Calculated results with some random noise added

## polar orthorhombic hafnia in Pca2₁, vacancy-Sc pair (v_O–Sc_Hf)
approximate HSE06 hybrid DFT results
(3-/-) thermodynamic transition level above the valence band edge: 5.15 eV

## wurtzite AlN in P63mc, Y on Al's site next to a vacancy of N
approximate HSE06 hybrid DFT results
(0/+) thermodynamic transition level above the valence band edge: 3.9 eV

## corundum (aluminum oxide), Ca-C pair (Ca_Al–C_Al)
approximate HSE06 hybrid DFT results
remark: C_Al–Ca_Al(-4) has rearranged away from the named sites; the host may rearrange around C_Al–Ca_Al(-4); C_Al–Ca_Al(-4) may not be converged
(4-/3-) thermodynamic transition level above the valence band edge: 7.28 eV

## c-silicon, Si-P pair (Siᵢ–P_Si)
approximate HSE06 hybrid DFT results
remark: P_Si–Si_i(0) has rearranged away from the named sites; P_Si–Si_i(-1) has rearranged away from the named sites
(-/0) thermodynamic transition level above the valence band edge: 0.93 eV